Machine-learning estimates, not calculations

Crystal	Theory	Remark	Work of separation [J/m²]
Li2Te(110) on a BaAl2O4(0001) substrate	ML-predicted r²SCAN+rVV10	-	1.1
BiInO3(010) on a Mg2GeO4(110) substrate	ML-predicted r²SCAN+rVV10	-	2.8
Rh(001) coating on Hf-terminated SrHfO3(010)	ML-predicted r²SCAN+rVV10	this method failed a lab check: a work of adhesion's change between two substrates	1.7
La(111) coating on WC-terminated W2C(110)	ML-predicted r²SCAN+rVV10	this method has passed no lab check, and failed one on pairs that react	3.6
Ti3AlC2(0001) on a TaAs(103) substrate	ML-predicted r²SCAN+rVV10	-	3.7
Nb(110) on a TaB2(10-12) substrate	ML-predicted r²SCAN+rVV10	-	4.4
PtSi(011) on a Na(100) substrate	ML-predicted r²SCAN+rVV10	-	1.6
P4/nmm Ba2OTe(001) on Pm-3m RbGeI3(100)	ML-predicted r²SCAN+rVV10	-	0.3
Ga(100) on a MgPd(110) substrate	ML-predicted r²SCAN+rVV10	-	2
Be(10-10) on a ZrN(100) substrate	ML-predicted r²SCAN+rVV10	-	2.1
P4132 Ta3Al2C(100) on Fm-3m Cs2PtCl6(100)	ML-predicted r²SCAN+rVV10	this method failed a lab check: work of separation	0.7
Pt(001) coating on NaTaO3(001)	ML-predicted r²SCAN+rVV10	this method failed a lab check: a work of adhesion's change between two substrates	1.1